* amorphous Si73Sr27 oxide: ML-r2SCAN (remark: a learned potential made the glass) estimated band gap (tail states included) 4.3 eV
* amorphous Ir59P41 oxide: ML-r2SCAN (remark: a learned potential made the glass) εs 10
* monolayer TiS3 on Sc(0001): ML-r2SCAN+rVV10 with HSE06 band edges (remark: this method failed a lab check) ΦBn -0.1 eV
* Rh2Zr3Ti (space group No. 26): ML-r2SCAN shear modulus 38 GPa
* Be5Zn6Hg9Te20 (space group P63mc): ML-r2SCAN static relative permittivity 14
* Li2GeSnTe2S2 (space group No. 42), neutral V(Li) center, lithium chemical potential at its upper limit: ML-r2SCAN+rVV10 formation energy 2.4 eV
* GeSi2As (space group No. 164), Si(i) migration, ion charge: 2, path: the easiest: ML-r2SCAN+rVV10 on a learned potential's paths activation barrier for hopping 0.6 eV
* Au5CaSr4 (space group No. 123), (212) slab: ML-r2SCAN surface energy σ 0.6 J/m2
* NaIn3S5 (space group Pbam): ML-r2SCAN shear modulus 26 GPa
* NaH(100) [Fm-3m]/HfO2(100) [P4_2/nmc] interface: ML-r2SCAN+rVV10 with HSE06 band edges VBO (NaH − HfO2) 0.8 eV
* amorphous As12Ge8Te60Se20: an ML model of a learned potential density 5.2 g cm⁻³
* Al0.9Hf0.1O1.55/single-layer MoTe2 stack: ML-r2SCAN with hybrid band edges (remark: a learned potential made the glass; this method failed a lab check) conduction band offset (barrier for electrons) 1.6 eV
* K3Mg2SbTeSe4 (space group P1): ML-r2SCAN and r2SCAN+rVV10 ε∞ 4.7
* yttrium phosphate (space group No. 12): ML-r2SCAN+rVV10 shear modulus 49 GPa
* BiPO3 (space group No. 62): ML-r2SCAN+rVV10, without spin-orbit coupling, averaged at 300 K, over all directions average hole effective mass 1.1 m_e
* largely disordered BaRu/ZrO2 gate stack: ML-r2SCAN (remark: a learned potential made the glass) work of separation W_sep without relaxation 3.0 J/m2
* Pmn21 Ag3PS4(010) on Fm-3m Rb2S(111): ML-r2SCAN+rVV10 (remark: this method failed a lab check) work of separation W_sep 0.3 J/m2
* bixbyite-type In2O3(110) covered by Zn(0001): ML-r2SCAN+rVV10 (remark: this method failed a lab check) work of separation W_sep 1.2 J/m2
* SnCdTl2I4 (space group No. 12): ML-r2SCAN+rVV10 valence-band hole effective mass 0.4 m_e
* SnLiNaTe2 (space group No. 11): ML-r2SCAN+rVV10 (remark: without LO-TO splitting) ω_max(Γ) 320 cm-1
* Pt2Pd3Al2Mn2 (space group No. 156): ML-PBEsol resistivity ρ at 300 K 14 uOhm cm
* amorphous (GeO2)0.9(TeO2)0.1: ML-r2SCAN (remark: a learned potential made the glass) εs 6.4
* Cu8Ca3SrBa12O32 (space group No. 4): ML-r2SCAN+U shear modulus 42 GPa
* Co3Al4Ti4Sc (space group No. 166): ML-r2SCAN shear modulus 79 GPa